crystal, symmetry, theory, remark, result
"CrVO4-type InVO₄(010) covered by cubic SrF₂(110), fit 2", -, ML-r2SCAN+rVV10 with HSE06 band edges, -, hole barrier from SrF₂ into InVO₄ -0.42 eV
EuOCl (europium oxychloride), P4/nmm, ML-r2SCAN meta-GGA, -, shear modulus 37.9 GPa
V₂Ga₅/c-BN(110) Schottky contact, -, ML-r2SCAN with HSE06 band edges, this method failed a lab check, electron injection barrier 2.88 eV
Hf3Si2 on GaSb(110), -, ML-r2SCAN meta-GGA, -, interface energy per unit area 0.96 J m-2